Machine-learning estimates, not calculations

compound & theory & remark & result \\
\hline
Cu(100) (Fm$\bar{3}$m)/TiO$_2$(100) (P4$_2$/mnm) interface & ML-predicted r2SCAN+rVV10 & this method failed a lab check: work of separation & work per unit area to separate the interface into two free surfaces 0.95 J m-2 \\
P-43m Cu3VS4(100) on Fm-3m AgCl(100) & ML-predicted r2SCAN+rVV10 & - & work per unit area to separate the interface into two free surfaces 0.89 J m-2 \\
HfRu(111) (Pm$\bar{3}$m)/Ba$_2$ZnN$_2$(101) (I4/mmm) interface & ML-predicted r2SCAN+rVV10 & this method failed a lab check: work of separation & work per unit area to separate the interface into two free surfaces 1.71 J m-2 \\
MoO$_2$(100) (P4$_2$/mnm)/SnWO$_4$(010) (Pnna) interface & ML-predicted r2SCAN+rVV10 & this method failed a lab check: work of separation & work per unit area to separate the interface into two free surfaces 0.54 J m-2 \\
Pt3Sn(111) on B-ended NbB2(0001) (aluminium diboride structure) & ML-predicted r2SCAN+rVV10 & this method has passed no lab check, and failed one on pairs that react & reversible work per unit area to separate the interface into two free surfaces 2.98 J m-2 \\
Ca(111) (Fm$\bar{3}$m)/Zr$_5$Te$_6$(10$\bar{1}$0) (P$\bar{3}$m1) interface & ML-predicted r2SCAN+rVV10 & - & work per unit area to separate the interface into two free surfaces 1.47 J m-2 \\
ScPd$_3$(100) (Pm$\bar{3}$m)/YSi$_2$(101) (I4$_1$/amd) interface & ML-predicted r2SCAN+rVV10 & - & work per unit area to separate the interface into two free surfaces 3.33 J m-2 \\
Pd$_3$Te$_2$(110) (Cmcm)/MoP$_2$(010) (Cmc2$_1$) interface & ML-predicted r2SCAN+rVV10 & - & work per unit area to separate the interface into two free surfaces 1.69 J m-2 \\
Y$_2$C$_3$(110) (I$\bar{4}$3d)/V$_3$S(110) (I$\bar{4}$2m) interface & ML-predicted r2SCAN+rVV10 & - & work per unit area to separate the interface into two free surfaces 2.62 J m-2 \\
HoMg(110) (Pm$\bar{3}$m)/SnO$_2$(110) (P4$_2$/mnm) interface & ML-predicted r2SCAN+rVV10 & this method failed a lab check: work of separation & work per unit area to separate the interface into two free surfaces 3.77 J m-2 \\
Th(100) (Fm$\bar{3}$m)/CaMnO$_3$(010) (Pnma) interface & ML-predicted r2SCAN+rVV10 & this method failed a lab check: work of separation & work per unit area to separate the interface into two free surfaces 4.29 J m-2 \\
As$_2$Te$_3$(100) (C2/m)/Ba$_2$TiO$_4$(10$\bar{1}$) (P2$_1$/c) interface & ML-predicted r2SCAN+rVV10 & - & work per unit area to separate the interface into two free surfaces 0.44 J m-2 \\
Al$_2$O$_3$(01$\bar{1}$2) (R$\bar{3}$c)/ZnWO$_4$(010) (P2/c) interface & ML-predicted r2SCAN+rVV10 & - & work per unit area to separate the interface into two free surfaces 1.71 J m-2 \\
MnSb(10$\bar{1}$0) (P6$_3$/mmc)/Co$_2$FeAl(110) (Fm$\bar{3}$m) interface & ML-predicted r2SCAN+rVV10 & - & work per unit area to separate the interface into two free surfaces 2.86 J m-2 \\
Zr$_2$Se(110) (Pnnm)/Ir$_3$Ge$_7$(110) (Im$\bar{3}$m) interface & ML-predicted r2SCAN+rVV10 & - & work per unit area to separate the interface into two free surfaces 2.95 J m-2 \\
Fm-3m LaBi(100) on Fm-3m Co2MnSi(110) & ML-predicted r2SCAN+rVV10 & - & work per unit area to separate the interface into two free surfaces 1.87 J m-2 \\